Surrogate-model predictions

We ran ML-predicted r²SCAN+rVV10 on P63/mmc Tm(10-10) on R-3c Ni3C(11-23) and found that its interfacial work of separation is 4.4 J/m2. When Mo(100) [Im-3m] on Ba3P4(100) [Fdd2] is calculated with ML-predicted r²SCAN+rVV10 (remark: this method failed a lab check: work of separation), the interfacial work of separation is 3 J/m2. When ScSe(100) [Fm-3m] on HfMo2(111) [Fd-3m] is calculated with ML-predicted r²SCAN+rVV10, the interfacial work of separation is 2.35 J/m2. When TaB(111) [Cmcm] on CoAl(100) [Pm-3m] is calculated with ML-predicted r²SCAN+rVV10, the interfacial work of separation is 6.22 J/m2.